Calculated results with some random noise added

{"compound": "HfO2", "space_group": "Pca21", "system": "fluorine in place of one oxygen atom next to a vacancy on the oxygen site", "method": "approximate HSE06", "energy gain upon F_O(+1) + v_O(-1) → F_O–v_O(0) [eV]": 0}
{"compound": "hexagonal La2O3", "system": "Al_La-V_O pair", "method": "approximate HSE06", "binding energy (positive if they attract) (Al_La(0) + v_O(+1) → Al_La–v_O(+1)) [eV]": 0.55}
{"compound": "4H-SiC", "system": "F substituting for C paired with N in place of one C atom", "method": "approximate HSE06", "binding energy (attraction positive) for F_C(-1) + N_C(+1) → F_C–N_C(0) [eV]": 1.5}
{"compound": "litharge-type SnO", "system": "N on O's site next to a vacancy of Sn", "method": "approximate HSE06", "binding energy when E_F lies at the valence band's top [eV]": -0.58}